Values estimated by a neural network.

Crystal & Space group & Case & Functional & Remark & Result \\
\hline
TiAlTe3Cl & P-3m1 & - & ML-DFT-r2SCAN & - & bulk modulus 17.7 GPa \\
interface of In0.1875Al0.125Ga0.6875As0.375P0.625 with In0.75Al0.25P on AlAs0.9375P0.0625(001) & - & - & ML-HSE06 + SOC & this method failed a lab check & electron barrier from the first layer into the second -0.06 eV \\
CaMg5Si3 & Cmcm & - & ML-DFT-HSE06 & - & predicted band gap 0.06 eV \\
crystalline Ta3Pd on a-HfO2 & - & - & ML-DFT-r2SCAN & a learned potential made the glass & unrelaxed work of separation 3.32 J/m² \\
ZrSrRh4 & F-43m & - & ML-DFT-r2SCAN & - & shear modulus 68 GPa \\
Sc2TeSe2 (01-18) surface & R-3m & from the bulk band edges & ML-r2SCAN+rVV10 & - & ionization potential 5.37 eV \\
Cs3NaSi4 & Cmcm & (010) surface, from the bulk band edges & ML-DFT-HSE06 & - & ionization potential 2.24 eV \\
Y3GaSb4 & Cmmm & - & ML-r2SCAN+rVV10 & - & formation energy -0.97 eV/atom \\
Mg2Co2Bi4S9O3 & R-3 & - & ML-r2SCAN+U & - & electron effective mass 1.25 m_e \\
PdY2Te (010) surface & Cmcm & - & ML-DFT-r2SCAN & - & adsorption energy of CO by r2SCAN -1.04 eV \\
CdFrCl3 & Pm-3m & selenium dopant on a chlorine site & ML-DD-RSH-CAM & further charges may be stable & transition level above valence band (0/-1) 3.44 eV \\
Y6Bi17MoO36 & P1 & - & ML-DFT-r2SCAN & - & formation energy -1.90 eV/atom \\